Estimates for ideal, clean interfaces

orthorhombic VB(001) with a tetragonal WSi2(110) overlayer was studied in ML-estimated r2SCAN+rVV10, where its interfacial work of separation equals 4.86 J/m². Within ML-estimated r2SCAN+rVV10, tetragonal ZrO2(001) with a CrB-type TaB(010) overlayer (remark: this method failed a lab check: work of separation) is found to have an interfacial work of separation of 2.99 J/m². cubic CdTe(111)B with a hexagonal TaB2(0001) overlayer was studied in ML-estimated r2SCAN+rVV10 (remark: this method failed a lab check: work of separation), where its interfacial work of separation equals 2.52 J/m². Within ML-estimated r2SCAN+rVV10, Fm-3m TaC(100) on Immm Na2PtO2(001) (remark: this method failed a lab check: work of separation) is found to have an interfacial work of separation of 0.86 J/m². hexagonal Ti2GaC(0001) with a cubic MgPd(110) overlayer was studied in ML-estimated r2SCAN+rVV10, where its interfacial work of separation equals 3.39 J/m². AlB2-type YSi2(11-20) with a hexagonal Co(10-10) overlayer was studied in ML-estimated r2SCAN+rVV10, where its interfacial work of separation equals 3.19 J/m². Within ML-estimated r2SCAN+rVV10, kesterite Cu2ZnGeTe4(001) with a cubic Si(100) overlayer is found to have an interfacial work of separation of 1.6 J/m². Fd-3m LaRh2(110) on Fm-3m HfB12(110) was studied in ML-estimated r2SCAN+rVV10, where its interfacial work of separation equals 4.64 J/m². Within ML-estimated r2SCAN+rVV10, rhombohedral Bi2Te3(0001) with a cubic ZnS(111)B overlayer is found to have an interfacial work of separation of 0.34 J/m². cubic CdSe(100) with an antifluorite Rh2P(100) overlayer was studied in ML-estimated r2SCAN+rVV10 (remark: this method failed a lab check: work of separation), where its interfacial work of separation equals 2.56 J/m². perovskite NdGaO3(100) with a cubic BP(110) overlayer was studied in ML-estimated r2SCAN+rVV10, where its interfacial work of separation equals 2.1 J/m². P4/mmm CuAu(110) on P63mc CdBr2(0001) was studied in ML-estimated r2SCAN+rVV10 (remark: this method failed a lab check: work of separation), where its interfacial work of separation equals 0.37 J/m². Within ML-estimated r2SCAN+rVV10, Pmmn TaNi3(010) on P6/mmm YGa2(0001) is found to have an interfacial work of separation of 3.58 J/m². I4/mcm Hf2Ge(101) on P63mc AlN(10-10) was studied in ML-estimated r2SCAN+rVV10 (remark: this method failed a lab check: work of separation), where its interfacial work of separation equals 2.09 J/m². Within ML-estimated r2SCAN+rVV10, cubic HfC(100) with a TiSi2(010) [Cmcm] overlayer is found to have an interfacial work of separation of 2.63 J/m². Within ML-estimated r2SCAN+rVV10, P63/mmc Be(0001) on P-3m1 Pd3P2S8(0001) (remark: this method failed a lab check: work of separation) is found to have an interfacial work of separation of 0.95 J/m². hexagonal Cr2AlC(0001) with a bcc K(111) overlayer was studied in ML-estimated r2SCAN+rVV10, where its interfacial work of separation equals 1.11 J/m². Within ML-estimated r2SCAN+rVV10, orthorhombic Al4CO4(110) with a hexagonal FeSn(0001) overlayer (remark: this method failed a lab check: work of separation) is found to have an interfacial work of separation of 0.89 J/m². Within ML-estimated r2SCAN+rVV10, hexagonal SrAgP(10-10) with a cubic LiZn(100) overlayer (remark: this method failed a lab check: work of separation) is found to have an interfacial work of separation of 1.16 J/m². Within ML-estimated r2SCAN+rVV10, α-Th(111) with a rhombohedral MoB2(01-12) overlayer is found to have an interfacial work of separation of 3.58 J/m². Within ML-estimated r2SCAN+rVV10, hexagonal MoC(11-20) with a bcc Na(110) overlayer is found to have an interfacial work of separation of 1.46 J/m². Within ML-estimated r2SCAN+rVV10, C2/c BiVO4(010) on Fm-3m LaN(100) is found to have an interfacial work of separation of 1.39 J/m². Within ML-estimated r2SCAN+rVV10, I4/mmm Gd2BiO2(101) on I41/amd Sn(110) is found to have an interfacial work of separation of 0.7 J/m². Within ML-estimated r2SCAN+rVV10, R-3 NaBiO3(0001) on R-3 La4Ti3O12(01-12) is found to have an interfacial work of separation of 1.41 J/m². tetragonal ZnGa2S4(100) with an AlB2-type YSi2(10-11) overlayer was studied in ML-estimated r2SCAN+rVV10 (remark: this method failed a lab check: work of separation), where its interfacial work of separation equals 0.6 J/m². Pm-3m ScPt(110) on P63/mmc C(0001) was studied in ML-estimated r2SCAN+rVV10, where its interfacial work of separation equals 0.65 J/m². orthorhombic CaTiO3(100) with a cubic NbRuSb(110) overlayer was studied in ML-estimated r2SCAN+rVV10, where its interfacial work of separation equals 1.55 J/m². cubic TbNiSb(100) with a cubic CsBr(110) overlayer was studied in ML-estimated r2SCAN+rVV10, where its interfacial work of separation equals 0.64 J/m². Within ML-estimated r2SCAN+rVV10, Pb(111) bonded to OsB2(110) (ruthenium diboride type) (remark: this method has passed no lab check, and failed one on pairs that react) is found to have an interfacial work of separation of 1.49 J/m². C15 PrMg2(111) with a cubic Ca(110) overlayer was studied in ML-estimated r2SCAN+rVV10, where its interfacial work of separation equals 1.35 J/m². Within ML-estimated r2SCAN+rVV10, rhombohedral SbI3(0001) with a β-PbF2(111) overlayer is found to have an interfacial work of separation of 0.29 J/m². PbFCl-type BaHCl(001) with an orthorhombic Hf3AlN(001) overlayer was studied in ML-estimated r2SCAN+rVV10 (remark: this method failed a lab check: work of separation), where its interfacial work of separation equals 0.61 J/m².